{"formula": "a-GeSbTe (atomic ratio Ge:Sb:Te = 28:35:37)", "xc": "ML-r2SCAN with HSE06's shift", "remark": "a learned potential made the glass; this method failed a lab check", "estimated optical band gap (Tauc) [eV]": 0.3}
{"formula": "a-Hf23.6Si7.8Bi2.4O66.3", "xc": "ML-r2SCAN with HSE06's shift", "remark": "a learned potential made the glass; this method failed a lab check", "estimated optical band gap (Tauc) [eV]": 5.0}
{"formula": "a-WGeAsTe (atomic ratio W:Ge:As:Te = 13:39:17:31)", "xc": "ML-r2SCAN with HSE06's shift", "remark": "a learned potential made the glass; this method failed a lab check", "estimated optical band gap (Tauc) [eV]": 0.7}
{"formula": "a-Zr–La–O–N (31.3 at.% Zr, 6 at.% La, 45.2 at.% O and 17.6 at.% N)", "xc": "ML-r2SCAN with HSE06's shift", "remark": "a learned potential made the glass; this method failed a lab check", "estimated optical band gap (Tauc) [eV]": 3.4}
{"formula": "a-GeSeS (atomic ratio Ge:Se:S = 32:38:30)", "xc": "ML-r2SCAN with HSE06's shift", "remark": "a learned potential made the glass; this method failed a lab check", "estimated optical band gap (Tauc) [eV]": 1.8}
{"formula": "a-Hf–Lu–O–N (35.5 at.% Hf, 3.5 at.% Lu, 30.5 at.% O and 30.5 at.% N)", "xc": "ML-r2SCAN with HSE06's shift", "remark": "a learned potential made the glass; this method failed a lab check", "estimated optical band gap (Tauc) [eV]": 3.2}
{"formula": "a-Si18.5La13.8Al4O63.7", "xc": "ML-r2SCAN with HSE06's shift", "remark": "a learned potential made the glass; this method failed a lab check", "estimated optical band gap (Tauc) [eV]": 6.4}
{"formula": "amorphous Ti53B33Sr14 oxide", "xc": "ML-r2SCAN with HSE06's shift", "remark": "a learned potential made the glass; this method failed a lab check", "estimated optical band gap (Tauc) [eV]": 4.3}
{"formula": "a-TiNbSe (atomic ratio Ti:Nb:Se = 34:32:34)", "xc": "ML-r2SCAN with HSE06's shift", "remark": "a learned potential made the glass; this method failed a lab check", "estimated optical band gap (Tauc) [eV]": 2.7}
{"formula": "a-B28Ba15.1O57", "xc": "ML-r2SCAN with HSE06's shift", "remark": "a learned potential made the glass; this method failed a lab check", "estimated optical band gap (Tauc) [eV]": 6.2}
{"formula": "amorphous Ge32Se31Te37", "xc": "ML-r2SCAN with HSE06's shift", "remark": "a learned potential made the glass; this method failed a lab check", "estimated optical band gap (Tauc) [eV]": 0.8}
{"formula": "a-Te28Hf5.3O66.7", "xc": "ML-r2SCAN with HSE06's shift", "remark": "a learned potential made the glass; this method failed a lab check", "estimated optical band gap (Tauc) [eV]": 3.6}
{"formula": "a-Ba21.2B13.7P6.7O58.4", "xc": "ML-r2SCAN with HSE06's shift", "remark": "a learned potential made the glass; this method failed a lab check", "estimated optical band gap (Tauc) [eV]": 5.8}
{"formula": "a-Si–Al–O–N (26.1 at.% Si, 11.2 at.% Al, 50.2 at.% O and 12.5 at.% N)", "xc": "ML-r2SCAN with HSE06's shift", "remark": "a learned potential made the glass; this method failed a lab check", "estimated optical band gap (Tauc) [eV]": 5.8}
{"formula": "a-GeSiTeSe (atomic ratio Ge:Si:Te:Se = 15:7:72:6)", "xc": "ML-r2SCAN with HSE06's shift", "remark": "a learned potential made the glass; this method failed a lab check", "estimated optical band gap (Tauc) [eV]": 0.7}
{"formula": "a-Si–B–Al–O–N (32.2 at.% Si, 5 at.% B, 1.2 at.% Al, 37.6 at.% O and 24 at.% N)", "xc": "ML-r2SCAN with HSE06's shift", "remark": "a learned potential made the glass; this method failed a lab check", "estimated optical band gap (Tauc) [eV]": 5.3}
{"formula": "amorphous Pb69Si31 oxide", "xc": "ML-r2SCAN with HSE06's shift", "remark": "a learned potential made the glass; this method failed a lab check", "estimated optical band gap (Tauc) [eV]": 3.3}
{"formula": "a-Ga13.6Ge11.7Ba6.4Si6O62.3", "xc": "ML-r2SCAN with HSE06's shift", "remark": "a learned potential made the glass; this method failed a lab check", "estimated optical band gap (Tauc) [eV]": 4.4}
{"formula": "a-Hf23.7Y8.7Ti2.4O65.2", "xc": "ML-r2SCAN with HSE06's shift", "remark": "a learned potential made the glass; this method failed a lab check", "estimated optical band gap (Tauc) [eV]": 4.6}
{"formula": "amorphous S52W48 oxide", "xc": "ML-r2SCAN with HSE06's shift", "remark": "a learned potential made the glass; this method failed a lab check", "estimated optical band gap (Tauc) [eV]": 4.0}
{"formula": "a-GeAsTe (atomic ratio Ge:As:Te = 5:36:59)", "xc": "ML-r2SCAN with HSE06's shift", "remark": "a learned potential made the glass; this method failed a lab check", "estimated optical band gap (Tauc) [eV]": 0.7}
{"formula": "a-GeTeS (atomic ratio Ge:Te:S = 16:50:34)", "xc": "ML-r2SCAN with HSE06's shift", "remark": "a learned potential made the glass; this method failed a lab check", "estimated optical band gap (Tauc) [eV]": 0.9}
{"formula": "amorphous Cu47Ti39Zr14 oxide", "xc": "ML-r2SCAN with HSE06's shift", "remark": "a learned potential made the glass; this method failed a lab check", "estimated optical band gap (Tauc) [eV]": 3.8}
{"formula": "a-GeTeSe (atomic ratio Ge:Te:Se = 8:47:45)", "xc": "ML-r2SCAN with HSE06's shift", "remark": "a learned potential made the glass; this method failed a lab check", "estimated optical band gap (Tauc) [eV]": 0.8}